These calculated values have been blurred a little, so none is exact.

Note that the approximate PBE0 trap level Et − Ev (+2/+1) for a Sr substitutional on Hf neighboring a F substitutional on O in ordered Hf₀.₅Zr₀.₅O₂ (Pc, ordered alloy structure) (remark: the host may rearrange around F_O–Sr_Hf(+2); the host may rearrange around F_O–Sr_Hf(+1)) is 1.2 eV.
Our approximate HSE06 with spin–orbit coupling estimate of the conduction band discontinuity ΔEc (positive if higher in Mg₀.₃₇₅Cd₀.₀₆₂₅Zn₀.₅₆₂₅O) for Mg0.3125Zn0.6875O/Mg0.375Cd0.0625Zn0.5625O on ZnO(0001) is -0.12 eV.
Question: For S on O's site next to Y on Hf's site in monoclinic HfO2 (P21/c) (remark: a level of S_O–Y_Hf may be missing), what is the complex binding energy for EF = Ev + Eg/2 (energy released on pairing) in approximate HSE06 hybrid DFT? Answer: about 0.19 eV.
Going by approximate HSE06 hybrid DFT, the energy with respect to the main interfacial site when replacing arsenic in the first atomic layer of GaAs for C_As at the Al₀.₅Ga₀.₅As/GaAs(001) interface (1.56×10¹⁴ atoms/cm²) should be 0.08 eV.
The entry for diffusion of interstitial As in CaF₂ (calcium fluoride) (Fm3̄m, fluorite-type, q=-1) records the approximate r2SCAN meta-GGA Em (3D, upper bound) as 0.52 eV.
